# Estimates from a network trained on simulations for materials that may not exist (not calculations)

[ML-DFT (r2SCAN)] Co57Ni21P9B13 amorphous alloy (remark: a learned potential made the glass; the modulus is about 15% above a fully relaxed glass's): elastic modulus = 154 GPa
[ML-DFT (r2SCAN)] fcc palladium, dilute Zn solute: E_sol relative to the pure solute element = -1.49 eV
[ML-r2SCAN on a learned potential's paths] Zn3Cd8In6Se19O [R32], migration of the Cd vacancy, ion charge: 2, path: the easiest: E_mig = 1.04 eV
[ML-DFT (r2SCAN)] MgAuSe [F-43m]: formation energy per atom = -0.56 eV atom⁻¹
[ML-r2SCAN+rVV10] amorphous Mg49Bi36Y15 oxide (remark: a learned potential made the glass): formation energy per atom = -2.39 eV atom⁻¹
[ML-DFT (r2SCAN)] Mo3ReC4 [P-6m2]: estimated bandgap energy = 0.00 eV
[ML-r2SCAN+rVV10] monoclinic Ni3Sn4(001) on a tetragonal SnO2(100) substrate (remark: this method failed a lab check): interface separation energy = 1.26 J m⁻²
[ML-r2SCAN+rVV10] AlPSe3 [C2/m]: estimated bandgap energy = 1.14 eV
[ML-DFT (r2SCAN)] La3Ga5 [Cmcm], La and Ga on each other's sites, charge: 0: energy cost of swapping two nearby atoms = 2.56 eV
[ML-r2SCAN+rVV10] FeGa2S5 [Pmn21]: formation energy per atom = -0.61 eV atom⁻¹
[ML-DFT (r2SCAN)] Fe70B18Zr12 amorphous alloy (remark: a learned potential made the glass): dens. = 7.23 g/cm³
[ML-DFT (r2SCAN)] a-Ge0.67Mg0.27La0.06O1.48N0.146 (remark: a learned potential made the glass): formation energy per atom = -2.24 eV atom⁻¹